Surrogate-model predictions

{"formula": "CsCl-type TmTl(100) grown on CdSb-type ZnAs(100)", "xc": "ML-estimated r2SCAN+rVV10", "remark": "this method failed a lab check: work of separation", "work of separation [J/m²]": 2.34}
{"formula": "tetragonal MoO2(101) grown on CsCl-type PrHg(111)", "xc": "ML-estimated r2SCAN+rVV10", "work of separation [J/m²]": 2.72}